Predictions of a model fitted to DFT for known or invented materials (not simulated directly).

- calcium titanium trioxide (P4mm, no. 99): ML-DFT (r2SCAN) highest LO frequency of the IR-active modes 867 cm-1
- Gd2Ti2O5S2 (I4/mmm): ML-DFT (r2SCAN) highest LO frequency of the IR-active modes 989 cm-1
- Cs$_{2}$SCl$_{6}$ (Fm$\bar{3}$m, no. 225): ML-r2SCAN and r2SCAN+rVV10 highest LO frequency of the IR-active modes 371 cm-1
- Cu$_{3}$In$_{3}$SiSe$_{8}$ (P$\bar{4}$, no. 81): ML-DFT (r2SCAN) highest LO frequency of the IR-active modes 420 cm-1
- Ba$_{2}$LuInS$_{5}$ (Cmc2$_{1}$, no. 36): ML-r2SCAN+rVV10 and r2SCAN highest LO frequency of the IR-active modes 358 cm-1
- dirubidium selenate (Pnma, no. 62): ML-DFT (r2SCAN) highest LO frequency of the IR-active modes 905 cm-1
- MgV5O8 (I-4m2): ML-r2SCAN+U and HSE06 highest LO frequency of the IR-active modes 721 cm-1
- ordered Al$_{0.5}$Ga$_{0.5}$TlAg$_{2}$Se$_{4}$ (Cc, no. 9): ML-r2SCAN and r2SCAN+rVV10 highest LO frequency of the IR-active modes 375 cm-1